Surrogate-model predictions

GaN, vacancy on the nitrogen sublattice paired with the nickel interstitial | ML-predicted HSE (remark: shallow levels aren't counted) | transition level below conduction band (+1/0): 0.68 eV
wurtzite BeO (space group P63mc, #186), nitrogen interstitial paired with the sodium interstitial | ML-estimated HSE | binding energy (positive if they attract) (between neutral defects): 6.2 eV
zinc-blende GeSi, substitutional boron on the silicon site paired with substitutional antimony on the germanium site, ordered alloy phase | ML-estimated HSE | binding energy (positive if they attract) (B_Si(-1) + Sb_Ge(+1) → B_Si–Sb_Ge(0)): 0.51 eV
monoclinic HfO2, substitutional scandium on the hafnium site paired with the chromium interstitial | estimated HSE (remark: shallow levels aren't counted) | transition level below conduction band (-1/-2): 0.55 eV
AlN, substitutional iron on the aluminum site paired with substitutional zinc on the aluminum site | ML-predicted HSE (remark: shallow levels aren't counted) | transition level above valence band (-1/-2): 3.99 eV
bixbyite In2O3 (space group Ia-3), Ag on In's site next to S on O's site | ML-estimated HSE | binding energy (positive if they attract) (between neutral defects): 2.86 eV
AsGa, substitutional selenium on the arsenic site paired with the iron interstitial | ML-estimated HSE | binding energy (positive if they attract) (between neutral defects): 0.05 eV
Si, silver on a lattice site paired with titanium on a lattice site | ML-predicted HSE | binding energy (positive if they attract) (Ag_Si(-1) + Ti_Si(0) → Ag_Si–Ti_Si(-1)): 0.8 eV
cubic O3Sc2 (space group Ia-3, #206), substitutional gallium on the scandium site paired with the manganese interstitial | ML-estimated HSE (remark: shallow levels aren't counted) | transition level above valence band (+3/+2): 1.9 eV
rhombohedral AlLaO3, substitutional carbon on the oxygen site paired with the sodium interstitial | surrogate HSE (remark: shallow levels aren't counted) | transition level above valence band (+5/+3): 2.35 eV
2H-S2W, substitutional lutetium on the tungsten site paired with substitutional nitrogen on the sulfur site | ML-predicted HSE | binding energy (positive if they attract) (Lu_W(-1) + N_S(0) + h⁺ → Lu_W–N_S(0)): 0.61 eV
α-quartz O2Si, substitutional phosphorus on the silicon site paired with the potassium interstitial | surrogate HSE | binding energy (positive if they attract) (P_Si(-1) + K_i(-1) → P_Si–K_i(-2)): 0.51 eV